Provenance: each value below was estimated by a machine-learned model emulating the named method, and none was calculated or measured. Some random noise has been added.

We report the ML-predicted HSE06 pair stabilization energy (energy saved by combining two neutral defects into a neutral complex) for an adsorbed Zr atom with the Ta adatom as its nearest neighbour in monolayer WS2 as 3.0 eV.
Property: binding energy (cost of moving the two defects far apart, all species neutral); system: Ta occupying one Ti site as a nearest neighbour of the Li interstitial in anatase TiO2; ML-predicted HSE06 value: 0.66 eV.
Modelling Al substituting for Si as a nearest neighbour of the N_i defect in α-quartz SiO2 with ML-predicted HSE06, one finds that the binding energy (cost of moving the two defects far apart, all species neutral) is 2.0 eV.
The ML-predicted HSE06 data give the pair binding energy (neutral charge states, negative if unbound) for the O monovacancy and Ni at an interstitial site in adjacent positions in the cuprite Cu2O lattice as 1.2 eV.
The predicted pairwise binding energy for a pair of adjacent defects in rutile SnO2 comprising Bi on the Sn sublattice and Re on the Sn sublattice (remark: all defects neutral), using ML-predicted HSE06, is about 2.4 eV.
Question: For a pair of adjacent defects in HfZrO4 (Pc) comprising the Te_O substitutional defect and a single Al interstitial, what is the neutral-pair binding energy in ML-predicted HSE06? Answer: about -0.30 eV.
Note that the ML-predicted HSE06 pair binding energy (neutral charge states, negative if unbound) for a defect pair in Si2N2O with Sb substituting for O next to Sn at a site normally held by Si is 0.15 eV.
ML-predicted HSE06 binding energy (energy released when two neutral defects form a neutral pair) for a defect pair in monolayer MoTe2 with Cu on the Te sublattice next to an added Pd atom on top of the layer: about 1.6 eV.
The entry for W at an interstitial site paired with As at a site normally held by O at nearest-neighbour distance in orthorhombic Si2N2O (remark: all defects neutral) records the ML-predicted HSE06 pair binding energy as 4.82 eV.
If you need the defect-defect binding energy for Cu substituting for Si paired with a vacancy on the Hf sublattice at nearest-neighbour distance in HfSiO4 (remark: all defects neutral), ML-predicted HSE06 gives 1.0 eV.
Here the neutral-state binding energy for a defect pair in C with Ba on the C sublattice next to substitutional Sn on the C site is given by ML-predicted HSE06 as -0.6 eV.
Using ML-predicted HSE06, we find that the binding energy (cost of moving the two defects far apart, all species neutral) for a defect pair in ZrO2 with Fe on the Zr sublattice next to one Cl atom in place of a host O atom is 5.2 eV.
Estimated binding energy (separated minus paired, all defects neutral) for the 1NN complex of substitutional Si on the S site with substitutional Ge on the Mo site in bulk 2H-MoS2 (ML-predicted HSE06): 1.3 eV.
Within the ML-predicted HSE06 approximation, the binding energy for one Al atom in an interstitial position as a nearest neighbour of an extra Ti atom between lattice sites in BAs (remark: all defects neutral) takes the value about 1.1 eV.
The ML-predicted HSE06 result for the binding energy of the Mo vacancy in monolayer MoSe2 after capturing an adsorbed Ni atom (remark: all defects neutral) is 4.3 eV.
If ML-predicted HSE06 is used for the nearest-neighbour pair of an interstitial H atom and the S_i defect in zinc-blende GaSb, the resulting pair dissociation energy (energy needed to split the neutral pair into isolated neutral defects) is 1.5 eV.
In the case of an interstitial N atom and an extra vanadium atom between lattice sites side by side in In0.5Ga0.5As, with In and Ga in alternate (001) planes (the real alloy is mostly random), the pairing energy (isolated neutral defects minus neutral pair, positive if bound) from ML-predicted HSE06 is about 3.4 eV.
The ML-predicted HSE06 value of the association energy (energy released on pairing, with all species neutral) for a complex of Ta at an interstitial site and the Bi-on-S substitution at nearest-neighbour separation in ZnS (F-43m) is 3.54 eV.
